Predictions of a model fitted to DFT for possibly hypothetical materials (not simulated directly)

ML-r²SCAN+rVV10 gives melt-quenched amorphous Si0.84Ca0.1Y0.06OxNy (N/(N+O) = 0.05) (remark: a learned potential made the glass) a formation energy of -2.94 eV atom⁻¹.
ML-r2SCAN meta-GGA gives melt-quenched amorphous Ni48C33B19 (ρ = 2.856 g/cm³) (remark: a learned potential made the glass) a static dielectric constant of 15.5.